HfPd5Al4 (space group Aea2) | ML-r2SCAN | lowest plasmon energy: 16.8 eV
C5H8AgBrN2 (space group C2/m) | ML-r2SCAN | band gap Eg neglecting spin-orbit coupling (r2SCAN): 2.96 eV